Ba3NbAs3O (Pnma); ML-r²SCAN+rVV10; bulk modulus under hydrostatic loading: 39 GPa
monoclinic La2CuGaO6 (P21/c); ML-r²SCAN+U; bulk modulus under hydrostatic loading: 172 GPa
tetragonal PtMgZr (I4mm); ML-r2SCAN; bulk modulus under hydrostatic loading: 109 GPa
rhombohedral Ta2CoAl3 (R-3m); ML-r2SCAN; bulk modulus under hydrostatic loading: 180 GPa